Predictions of a model fitted to DFT for real and hypothetical materials.

[an ML model of a dielectric-dependent hybrid + SOC] interface of β-Al0.25In0.5Ga1.25O3 with β-AlGaO3, (001) orientation, at the in-plane lattice constant of β-AlIn0.25Ga0.75O3 (remark: this method failed a lab check): valence-band edge of the first layer above that of the second layer = 0.33 eV
[ML-r²SCAN+rVV10] monoclinic Zn2Na6Te3Se2 [P21, #4]: average electron effective mass = 0.222 m_0
[ML-DFT-r2SCAN] rhombohedral BiAgO2 [R-3m, #166]: optical dielectric constant calculated with r2SCAN = 6.21
[ML-DFT-r2SCAN] SrLa3In6Ag2 [P42nm]: ω_p = 2.99 eV
[ML-r²SCAN+rVV10 with HSE06 band edges] monoclinic Ba2GeTe2Se2 [P21/m, #11], Br-for-Se substitution, defect formation energy minimized over growth conditions (remark: further charges may be stable): formation energy with the Fermi level at midgap = 1.06 eV
[ML-r²SCAN+U] cubic Sn13Ni4Y3 [Pm-3n, #223]: compression modulus = 79 GPa
[ML-HSE06 + SOC] Zn0.6875Cd0.3125Se/In0.3125Al0.6875As0.625Sb0.375 on InP(001) (remark: this method failed a lab check): valence-band edge of the first layer above that of the second layer = -1.01 eV
[ML-DFT-r2SCAN] triclinic GaIn3Ti8O20 [P1, #1]: electronic dielectric constant = 5.57
[ML-r²SCAN+rVV10] SiO2-GeO2-BaO glass (molar ratio 68:24:8) (remark: a learned potential made the glass): mass density (ρ) = 2.92 g/cm^3
[ML-DFT-r2SCAN] hexagonal AuTi6Te2 [P-62m, #189]: predicted bandgap energy = 0.00 eV
[ML-DFT-r2SCAN] glassy Mo87Hf7Y6 (remark: a learned potential made the glass; the modulus is about 15% above a fully relaxed glass's): modulus of elasticity in tension = 133 GPa
[ML-r²SCAN+rVV10] Al2O3-CaO-SiO2 glass (molar ratio 43.9:27.3:28.8) (remark: a learned potential made the glass): energy of formation ΔE_f = -3.22 eV/atom